Rough figures, taken from calculations and perturbed at random.

In approximate HSE06, the binding energy E_b for C_Si⁰ + Cl_i⁰ ⇌ (C_Si-Cl_i)⁰ (energy cost of separating the pair) associated with substitutional C adjacent to the Cl interstitial in Si (elemental silicon) (remark: the host may rearrange around C_Si–Cl_i(0)) is about 0.4 eV.
Based on approximate HSE06, the binding energy E_b for Fermi level at the valence band maximum (energy cost of separating the pair) for substitutional N adjacent to substitutional Sb in Si (elemental silicon) is estimated at about -0.16 eV.
The approximate HSE06 value of the binding energy E_b for Fermi level at the conduction band minimum (energy cost of separating the pair) for an Al-on-Si substitution adjacent to an Al-on-Si substitution in Si2N2O (disilicon dinitride oxide) (Cmc21) is -0.78 eV.
Within approximate PBE0, the binding energy E_b for Ta_Sn⁺ + V_Sn³⁻ ⇌ (Ta_Sn-V_Sn)²⁻ (energy cost of separating the pair) for a Ta-on-Sn substitution adjacent to a Sn monovacancy in rutile tin(IV) oxide (remark: Ta_Sn–v_Sn can rearrange into a lower defect; v_Sn can rearrange into a lower defect) comes to about 3.01 eV.
Approximate r2SCAN | As on the Ga site adjacent to a B-on-Ga substitution in GaAs (gallium monoarsenide) | binding energy E_b for As_Ga⁰ + B_Ga⁰ ⇌ (As_Ga-B_Ga)⁰ (energy cost of separating the pair) | 0.17 eV
Applied to a B-on-Si substitution adjacent to a C-on-Si substitution in low quartz (silicon(IV) oxide), approximate PBE0 gives the binding energy E_b for B_Si⁰ + C_Si⁰ ⇌ (B_Si-C_Si)⁰ (energy cost of separating the pair) as 0.96 eV.
The short answer is that the approximate r2SCAN binding energy E_b for Y_Hf⁻ + H_i⁻ ⇌ (Y_Hf-H_i)²⁻ (energy cost of separating the pair) for Y on Hf's site next to interstitial H in HfZrO4 (Pc, an ordered alloy) is about 0.6 eV.
